# Machine-learning estimates for materials that may not exist (not simulated directly)

Formula  Space group  Case  Functional  Surface energy γ [J m⁻²]
NaAsP₂O₈(111) surface  C2/m, #12  -  ML-r2SCAN  0.62
Gd₄ErScZn₂Os₄(001) surface  P1, #1  -  ML-r2SCAN  1.23
lithium cadmium tin telluride Li₂CdSnTe₄  Pmn2₁, #31  (120) face  ML-r2SCAN+rVV10  0.31
Mn-Pd-Pt compound MnPd₂Pt  P4/mmm, #123  (101) face  ML-r2SCAN  1.85
Hf-In compound Hf₅In₂  C2/m, #12  (100) face  ML-r2SCAN  1.68
Gd3CCl3  I4132  (310) surface  ML-r2SCAN+D4  0.67
Pd-Zn-In compound PdZnIn  Cmcm, #63  (001) face  ML-r2SCAN+rVV10  1.22
Lu₂Se₃ (lutetium(III) selenide)  P4₂/nmc, #137  (103) face  ML-r2SCAN  0.56